These calculated values have been blurred a little, so none is exact

approximate HSE06 run on Si, Ni_i–S_Si (remark: S_Si–Ni_i(-1) has rearranged away from the named sites) finished: acceptor ionization energy (0/−1) = 1.04 eV
approximate HSE06 run on alpha-quartz GeO2, H_i–H_i finished: (+2/0) charge transition level above the VBM = 3.22 eV